ML estimates for known or invented materials.

formula & space group & system & theory & result \\
\hline
Lu$_{2}$CoGa$_{3}$ (11$\bar{2}$0) & P6$_{3}$/mmc & - & ML-RPBE & adsorption energy of N by RPBE -1.05 eV \\
AcCrN2 & R-3m & (01-12) surface & ML-RPBE & adsorption energy of H by RPBE -0.48 eV \\
La$_{2}$YInN (0 0 1) & P4/mmm & - & ML-BEEF-vdW, on RPBE's structures & adsorption energy of CO by BEEF-vdW -2.16 eV \\
InHf$_{2}$S$_{4}$ (0 0 1) & P2/m & - & an ML model of the study of adsorption in HSE06 (starting from r2SCAN's structures) & adsorption energy of H by HSE06 1.15 eV \\
Y$_{2}$Cu$_{3}$ (0 1 1) & Cmcm & - & an ML model of the study of adsorption in HSE06 (starting from r2SCAN's structures) & adsorption energy of Cl by HSE06 -2.77 eV \\
HfSc$_{7}$Ga$_{11}$CoIr$_{5}$ (1 1 0) & P$\bar{4}$2m & - & ML-r²SCAN & adsorption energy of S by r2SCAN -2.84 eV \\
Sr$_{5}$As$_{2}$S$_{2}$ (2 0 $\bar{1}$) & C2/m & - & ML-r²SCAN & adsorption energy of H by r2SCAN 0.25 eV \\
Ca$_{5}$Al$_{9}$ (10$\bar{1}$4) & R$\bar{3}$m & - & ML-BEEF-vdW, on RPBE's structures & adsorption energy of S by BEEF-vdW -2.65 eV \\
FeRh$_{3}$Ga$_{4}$ (1 1 0) & Im$\bar{3}$m & - & ML-RPBE & adsorption energy of OH by RPBE 0.10 eV \\
Y$_{2}$CoC (0 1 1) & Immm & - & an ML model of the study of adsorption in HSE06+D4 (starting from r2SCAN's structures) & adsorption energy of H by HSE06+D4 -1.11 eV \\
Pd$_{8}$ZnSe$_{2}$ (1 1 $\bar{2}$) & Cm & - & ML-r²SCAN & adsorption energy of N by r2SCAN 0.82 eV \\
YRh2Ge2 & I4/mmm & (001) surface & an ML model of the study of adsorption in HSE06+D4 (starting from r2SCAN's structures) & adsorption energy of O by HSE06+D4 -1.20 eV \\
IrTe & R-3m & (02-21) surface & ML-RPBE & adsorption energy of OH by RPBE 0.72 eV \\
chalcopyrite MgSnSb$_{2}$ (1 1 0) & - & - & an ML model of the study of adsorption in HSE06+D4 (starting from r2SCAN's structures) & adsorption energy of CO by HSE06+D4 -0.55 eV \\
Fe3As & Pm-3m & (110) surface & an ML model of the study of adsorption in HSE06 (starting from r2SCAN's structures) & adsorption energy of F by HSE06 -0.89 eV \\
Cr$_{3}$W$_{2}$O$_{12}$ (0 1 1) & Pbcn & - & an ML model of the study of adsorption in HSE06 (starting from r2SCAN's structures) & adsorption energy of CH3 by HSE06 -0.13 eV \\
FeCo$_{4}$Al$_{5}$ (1 1 0) & P4/mmm & - & ML-RPBE & adsorption energy of O by RPBE -0.71 eV \\
MnIr$_{2}$Pt (0 1 1) & Pnma & - & ML-RPBE & adsorption energy of CH3 by RPBE 0.56 eV \\
Ru$_{2}$RePt$_{2}$Si$_{2}$ (0 0 1) & Pnma & - & ML-RPBE & adsorption energy of N by RPBE 0.09 eV \\
AlNbTe$_{3}$ (1 0 $\bar{1}$) & P2$_{1}$/m & - & ML-RPBE & adsorption energy of O by RPBE 0.14 eV \\
LiZrPaTaC2S2 & R3m & (11-20) surface & ML-RPBE & adsorption energy of H by RPBE -0.56 eV \\
Pa2GaC2 & I4/mmm & (101) surface & an ML model of the study of adsorption in HSE06+D4 (starting from r2SCAN's structures) & adsorption energy of H by HSE06+D4 -0.93 eV \\
Nb$_{14}$WPd (1 0 0) & Cmmm & - & an ML model of the study of adsorption in HSE06+D4 (starting from r2SCAN+rVV10's structures) & adsorption energy of CO by HSE06+D4 -3.06 eV \\
CrS$_{2}$ (1 1 0) & Pnnm & - & ML-RPBE & adsorption energy of O by RPBE 1.03 eV \\